Neural-network predictions for possibly hypothetical materials

When amorphous Te22Sb78 is calculated with an ML model of a learned potential, the mass density (ρ) is 6.02 g cm⁻³.